# Values estimated by a neural network for possibly hypothetical materials (not calculations)

| Compound | Space group | Functional | Limiting efficiency of a 0.5-micrometre-thick solar cell based on the direct absorption spectrum [%] |
|---|---|---|---|
| LiScSnF6 | No. 149 | ML-r²SCAN shifted to the HSE06 gap | 0.0 |
| KSr2InBr6 | No. 14 | ML-r²SCAN+rVV10 shifted to the HSE06 gap | 0.0 |
| Hg3As4O12Cl2 | No. 1 | ML-r²SCAN+rVV10 shifted to the HSE06 gap | 1.3 |
| V2TiF7 | No. 15 | ML-r²SCAN shifted to the HSE06 gap | 11.3 |
| Hf3Bi4C3O18 | P-1 | ML-r²SCAN shifted to the HSE06 gap | 0.0 |
| Ba2RaAl4B2O12 | No. 2 | ML-r²SCAN shifted to the HSE06 gap | 0.0 |
| C19H18FPO | P21 | ML-r²SCAN+rVV10 shifted to the HSE06 gap | 0.1 |
| Bi3AlS6 | No. 11 | ML-r²SCAN shifted to the HSE06 gap with spin–orbit coupling | 25.1 |